Within ML-r²SCAN, InGaSe3 (Pnma) is found to have a B_0 of 24.9 GPa.
Within ML-PBEsol, Ta3B8 (Fmmm, No. 69) is found to have a B_0 of 301 GPa.
Within ML-r²SCAN+rVV10, Sc2AgGe2 (P4/mbm, No. 127) is found to have a B_0 of 100 GPa.
Ga6SnAs4Se5 (C2, No. 5) was studied in ML-r²SCAN, where its B_0 equals 44.9 GPa.
AgGaO2 (R-3m, No. 166) was studied in ML-r²SCAN, where its B_0 equals 161 GPa.
Within ML-r²SCAN+U, Mg8V5O16 (Cm, No. 8) is found to have a B_0 of 170 GPa.
LiHfTe6 (Pm) was studied in ML-r²SCAN+D4, where its B_0 equals 25.6 GPa.
Sc12Pd5In (Immm, No. 71) was studied in ML-r²SCAN, where its B_0 equals 82 GPa.
Within ML-r²SCAN+rVV10, BeNBr (Pmmn, No. 59) is found to have a B_0 of 43.3 GPa.
Nb5W2 (R-3m, No. 166) was studied in ML-r²SCAN, where its B_0 equals 211 GPa.
La2TiSi2 (P4/mbm, No. 127) was studied in ML-r²SCAN, where its B_0 equals 72 GPa.
Zn8Cu (I4/mmm, No. 139) was studied in ML-r²SCAN, where its B_0 equals 94 GPa.
LaHBr2 (P63/mmc, No. 194) was studied in ML-r²SCAN+rVV10, where its B_0 equals 24.8 GPa.
TiTe2 (P-3m1, No. 164) was studied in ML-r²SCAN, where its B_0 equals 22.6 GPa.
V5MnRu2 (I4/mmm, No. 139) was studied in ML-r²SCAN, where its B_0 equals 199 GPa.
Within ML-r²SCAN+rVV10, RuPoBr6 (P-1, No. 2) is found to have a B_0 of 16.4 GPa.
W4NbCo (P4/mmm, No. 123) was studied in ML-r²SCAN, where its B_0 equals 274 GPa.
Within ML-PBEsol, Sr8Ir (P-3m1, No. 164) is found to have a B_0 of 14.0 GPa.
Within ML-r²SCAN+rVV10, Y4AlGaGe5 (P2/m, No. 10) is found to have a B_0 of 83 GPa.
Within ML-r²SCAN, Mg8Ag2Ti (Imm2, No. 44) is found to have a B_0 of 52 GPa.
CaMgZr6GeN6 (Cmmm) was studied in ML-r²SCAN, where its B_0 equals 178 GPa.
Within ML-PBEsol, Mg4Zr10Ge4C4N11 (R3m) is found to have a B_0 of 205 GPa.
Ge47BeSi23B (Pm, No. 6) was studied in ML-r²SCAN, where its B_0 equals 79 GPa.
Within ML-r²SCAN, W2FeRu3 (P4/mmm) is found to have a B_0 of 286 GPa.
RbMg2TlBi2 (P4mm, No. 99) was studied in ML-r²SCAN+rVV10, where its B_0 equals 24.0 GPa.
Within ML-r²SCAN, Ti3MnIr2 (P4/mmm) is found to have a B_0 of 209 GPa.
C12H14HgN6S2 (C2/c, No. 15) was studied in ML-r²SCAN+rVV10, where its B_0 equals 13.5 GPa.
Within ML-r²SCAN, Y2Sc3Sn3 (Pmmm) is found to have a B_0 of 69 GPa.
SrHfN2 (R-3m, No. 166) was studied in ML-r²SCAN, where its B_0 equals 170 GPa.
Within ML-r²SCAN+rVV10, Cs2Li4LaAt9 (P-1, No. 2) is found to have a B_0 of 12.9 GPa.
Within ML-r²SCAN+rVV10, RaCa3Ti4Tl12O18 (P21, No. 4) is found to have a B_0 of 32.8 GPa.
ThCoZr (P4/nmm) was studied in ML-r²SCAN, where its B_0 equals 94 GPa.